These calculated values have been blurred a little, so none is exact.

Using approximate PBE0, we find that the binding energy (positive if they attract) (v_O(0) + v_Si(-2) → v_O–v_Si(-2)) for the Vac$_{\mathrm{O}}$-Vac$_{\mathrm{Si}}$ complex in sinoite (disilicon dinitride oxide) (remark: the host may rearrange around v_Si(-2); v_Si can rearrange into a lower defect) is 3.01 eV.
Next is In substituting for Si in plane 2 (site 1, 4 Si neighbors) at the a-Ti$_{0.33}$Si$_{0.67}$/Si interface, sample 2, where approximate r2SCAN (VASP, relaxed, k points: 4, spin orbit: False) puts the segregation energy from the bulk at about -0.34 eV.
Approximate r2SCAN (VASP, unrelaxed, k points: 4) puts the segregation energy from the bulk for P for Ge in plane 3 (site 3, with 3 Ge and 1 Si as neighbours) at a contact of amorphous Ti0.33(Si,Ge)0.67 on Si0.5Ge0.5, sample 3 at about -0.40 eV.
The approximate DFT-HSE06 functional places the binding energy (positive if they attract) (Si_Ga(+1) + H_i(+1) → Si_Ga–H_i(+2)) for the Si$_{\mathrm{Ga}}$-H$_{\mathrm{i}}$ complex in wurtzite gallium(III) nitride (P6$_3$mc) at -0.75 eV.
With the approximate DFT-r2SCAN functional, the vacancy formation energy for Mg migration by the vacancy mechanism in Ru (P63/mmc, hcp, on Ru's site, paired with a vacancy of Ru) works out to 2.8 eV.
In the approximate r2SCAN+rVV10 with HSE06 band edges description of the InN(0001)A/RbSmS$_2$(0001) interface (remark: 4f levels left out), the conduction offset (film less substrate) is -3.13 eV.
For N on O's site next to Ti on Zr's site in monoclinic ZrO2 (P21/c), the transition level above valence band (-1/-2) expected from approximate DFT-r2SCAN is 4.03 eV.
Evaluating the migration barrier (in all three dimensions) for vacancy-assisted diffusion of substitutional Be on Zn sites in ZnTe (zinc telluride) (F$\bar{4}$3m, zinc-blende, charge state -2) with approximate DFT-HSE06 gives about 1.60 eV.
If approximate r2SCAN+rVV10 with HSE06 band edges is used for the YOBr/WSi$_2$N$_4$ vdW heterojunction (remark: this method failed a lab check: barrier for holes), the resulting hole barrier from the lower sheet into the upper is 2.4 eV.
Note that the approximate DFT-HSE06 binding energy (positive if they attract) (between neutral defects) for Cl on Te's site next to P on Te's site in ZnTe (F-43m) is about 2.8 eV.
Q: What is the approximate DFT-r2SCAN shift of the band offsets (Si0.5Ge0.5 less Si) for the Si$_{0.5}$Ge$_{0.5}$/Si(110) interface containing O interstitials (impurity sheet density 1.19×10¹⁴ cm⁻²) (remark: the alloy is an ordered stand-in)? A: 0.00 eV.
The table lists the approximate DFT-r2SCAN migration barrier (in all three dimensions) for vacancy-assisted diffusion of substitutional Mg on Mo sites in Mo (molybdenum) (Im$\bar{3}$m, bcc) as 1.3 eV.
With approximate PBE0, the binding energy (positive if they attract) (Al_Hf(-1) + Sr_Hf(-2) → Al_Hf–Sr_Hf(-3)) for the Al$_{\mathrm{Hf}}$-Sr$_{\mathrm{Hf}}$ complex in monoclinic hafnia is about -0.11 eV.
Here the transition level above valence band (+1/0) for the Ga$_{\mathrm{Hf}}$ defect in HfZrO$_4$ (HZO) (Pc, ordered alloy structure) (remark: the host may rearrange around Ga_Hf(+1)) is given by approximate DFT-r2SCAN as -0.15 eV.
Question: For the C$_{\mathrm{Al}}$-H$_{\mathrm{i}}$ complex in corundum (aluminum oxide) (remark: C_Al–H_i(-2) has rearranged away from the named sites), what is the transition level above valence band (0/-2) in approximate DFT-r2SCAN? Answer: 4.8 eV.
Property: electron barrier; system: a film of Sc$_3$InN(100) on CaAgAs(10$\bar{1}$0) (remark: this method failed a lab check: a barrier's change between two metals on one substrate); approximate r2SCAN+rVV10 with HSE06 band edges value: about 0.20 eV.
Property: segregation energy per defect; system: the C-doped Ru (10$\bar{1}$2) grain boundary (dopant at interstitial position 2, cell enlarged 2-fold); approximate DFT-r2SCAN value: about -0.81 eV.
Method: approximate r2SCAN with HSE06 band edges; property: hole barrier; structure: a-ZrO$_2$ with a Zr$_3$Sc overlayer (remark: a learned potential made the glass; doubtful); value: about 4.06 eV.
